Surrogate-model predictions

HfC(100) (Fm-3m) with a CuAl(11-2) (C2/m) overlayer
functional: surrogate r2SCAN+rVV10
work of separation (WoS): 2.2 J/m^2

Ibam Ti6Ge5(110) on P63/mmc ZrNi3(0001)
functional: surrogate r2SCAN+rVV10
work of separation (WoS): 3.76 J/m^2